Substitutional magnesium on the gallium site (MgGa) in InGaS3 (Cmc2_1) was studied in ML-r2SCAN+rVV10 with HSE06 band edges (remark: further charges may be stable), where its acceptor ionization energy (0/1-) equals 0.63 eV.
Substitutional carbon on the antimony site (CSb) in BaSbO2Cl (Cmcm) was studied in ML-HSE06 (remark: further charges may be stable), where its acceptor ionization energy (0/1-) equals 1.71 eV.
An indium vacancy (VIn) in Ag2GaInSe2S2 (C2) was studied in ML-HSE06 (remark: further charges may be stable), where its acceptor ionization energy (0/1-) equals 0.59 eV.
Substitutional magnesium on the gallium site (MgGa) in Ga6Fe4O15 (Pna2_1) was studied in ML-DD-RSH-CAM (remark: further charges may be stable), where its acceptor ionization energy (0/1-) equals 1.71 eV.